Machine-learning estimates, not calculations

crystal  method  remark  work of separation [J/m²]
FeAs2(010)/MgI2(0001) stack  ML-estimated r2SCAN+rVV10  -  0.19
La2O2Te(103)/cubic CdS(110) stack  ML-estimated r2SCAN+rVV10  -  0.68
Ni(111) coating on MoB2(01−12)  ML-estimated r2SCAN+rVV10  this method has passed no lab check, and failed one on pairs that react  3.88
P4/mbm Hf3Ge2(111) on I4/mmm WSi2(110)  ML-estimated r2SCAN+rVV10  -  3.78
Re(0001) coating on CaO(001)  ML-estimated r2SCAN+rVV10  this method failed a lab check: a work of adhesion's change between two substrates  1.07
Ni(100)/Bi(0001) stack  ML-estimated r2SCAN+rVV10  -  1.72
Im-3m W(100) on P4/mbm V3B2(100)  ML-estimated r2SCAN+rVV10  -  6.78
RuAl2(001)/PtF4(100) stack  ML-estimated r2SCAN+rVV10  -  4.22
Mo(100)/LaGa2(0001) stack  ML-estimated r2SCAN+rVV10  -  3.73
AuSn4(010)/Ti3SiC2(0001) stack  ML-estimated r2SCAN+rVV10  -  3.45
Cd(10-10)/Tl(10-10) stack  ML-estimated r2SCAN+rVV10  -  0.96
Fm-3m Li2Te(110) on Pm-3m KHgF3(110)  ML-estimated r2SCAN+rVV10  -  1.57
Pd2Si(0001)/Er2O2Se(0001) stack  ML-estimated r2SCAN+rVV10  this method failed a lab check: work of separation  1.53
SrBi2Ta2O9(100)/ZnSe(100) stack  ML-estimated r2SCAN+rVV10  -  1.3
MgGeO3(11-1)/CsN3(100) stack  ML-estimated r2SCAN+rVV10  -  0.77
Co(0001) coating on SnO(001)  ML-estimated r2SCAN+rVV10  this method failed a lab check: a work of adhesion's change between two substrates  1.81
BaSrTi2O6(110) [perovskite (100)]/Rb2Se(110) stack  ML-estimated r2SCAN+rVV10  -  0.56
P4/nmm ZrSiS(001) on Pcca BiGaO3(100)  ML-estimated r2SCAN+rVV10  this method failed a lab check: work of separation  0.5
VTc(110)/Ca2Al2O5(010) stack  ML-estimated r2SCAN+rVV10  this method failed a lab check: work of separation  2.03
BaWO4(001)/NaLuS2(10-14) stack  ML-estimated r2SCAN+rVV10  -  0.88
I-4 Zr3Te(110) on R-3m KErS2(10-14)  ML-estimated r2SCAN+rVV10  this method failed a lab check: work of separation  1.38
BaHBr(001)/HgCdTe2(001) [zincblende (100)] stack  ML-estimated r2SCAN+rVV10  -  0.42
TlErS2(0001)/Fe2O3(0001) stack  ML-estimated r2SCAN+rVV10  -  0.44
Nb3Au(110)/LuNiSb(110) stack  ML-estimated r2SCAN+rVV10  this method failed a lab check: work of separation  2.92